Crystal	Method	Valence-band offset (Cu<sub>3</sub>VS<sub>4</sub> minus TlAgTe) [eV]
P-43m Cu<sub>3</sub>VS<sub>4</sub>(110)/Pnma TlAgTe(100) heterojunction	ML-r²SCAN+rVV10 with HSE06 band edges	-0.56